tetragonal Co1 Cu3 Zr2 (P4mm, #99) / ML-DFT-r2SCAN / hydrostatic bulk modulus 142 GPa